Estimates, from a fitted model

# ML-estimated total thermal conductivity [W/m·K]
Na₄GeS₄, 1.40
LaAl₄As₁₂, 1.94
Ca0.99Zn0.01I2 [Pnnm], 1.34
GeS₀.₁O₁.₉, 10.3
RbSrF₃ [Pm3̄m], 2.33
Si₀.₁Ag₂Ge₀.₉S₃, 0.239
SeF₆, 1.47
Mg₀.₃CdHg₀.₇S₂, 1.18
Sb₄Cu₁₂B₁₃, 21.6
K₃Bi₂I₆Cl₃, 0.276
CuBiSI₂, 0.57
MgBe₂FeSbAs₂, 3.65
Cs2ZnCoP2O8, 1.46
GaIn3O6, 9.3
Cs₂Se, 0.78
ZnNaZrF₇, 1.76
LiAl0.99Er0.01F4, 6.6
ClInS₃SnSr, 0.65
LaCoO, 5.9
Hg₀.₅Cd₀.₅Te, 1.27
Al2Si2O7 [P41], 6.9
MgInAlSe₄, 1.59
Ge₃Te₂PbS₂, 0.64
Mg3BAsS7, 1.58
RbZr0.52Co1.48S4, 1.29
HIrOS [P4/nmm], 9.1
RbSr₃I₇, 0.51
NbBi₂, 7.8
InF, 3.81
Ba₄NaTa₃O₁₂ [P6₃mc], 1.58
ScCr₂As₂, 7.8
Mg₂Ge₀.₁₆Si₀.₈₄, 4.27